{"compound": "crystalline MoTa/HfO2 interface", "method": "ML-DFT-r2SCAN", "remark": "a learned potential made the glass", "unrelaxed Wad [J m-2]": 2.89}
{"compound": "largely disordered SrTa/HfO2 interface", "method": "ML-DFT-r2SCAN", "remark": "a learned potential made the glass", "unrelaxed Wad [J m-2]": 3.20}
{"compound": "largely disordered Nb3Rh on amorphous ZrO2 with 2 O/nm² between them", "method": "ML-DFT-r2SCAN", "remark": "a learned potential made the glass", "unrelaxed Wad [J m-2]": 3.67}
{"compound": "crystalline Sc3Zr on amorphous Al2O3 with 4.5 O/nm² between them", "method": "ML-DFT-r2SCAN", "remark": "a learned potential made the glass", "unrelaxed Wad [J m-2]": 3.43}